amorphous As30Ge14Se44S12 was studied in an ML model of a learned potential, where its specific mass equals 3.92 g/cm^3.
Within ML-r²SCAN, the (123) surface of Zr6Mo5Ir [Immm] is found to have a surface formation energy of 2.20 J/m².
Within ML-r2SCAN+U and HSE06, NbHfCoS6 [P42nm] is found to have an ε_inf of 11.0.
NaCuMnSe2 [P3m1] was studied in ML-r²SCAN, where its estimated energy gap equals 1.14 eV.